Surrogate-model predictions

At the ML-estimated HSE06 level, a single Ni interstitial as a nearest neighbour of one F atom in place of a host O atom in monoclinic HfO2 (remark: shallow levels aren't counted) shows an energy of the +1/0 transition above the valence band top of 4.98 eV.